A fitted model's guesses (not simulated directly):

[ML-r2SCAN meta-GGA] Ni4Cr3Ba2S12 (010) surface (Pmm2): work function Φ = 4.7 eV